Calculated results with some random noise added

We ran approximate HSE06 on C on Si's site next to In on Si's site in silicon and found that its binding energy of the complex formed via C_Si(0) + In_Si(0) → C_Si–In_Si(0) is 0.59 eV.
When one N atom in place of a host O atom directly beside N at a site normally held by O in rhombohedral perovskite LaAlO3 is calculated with approximate HSE06, the binding energy of the neutral pair is 1.07 eV.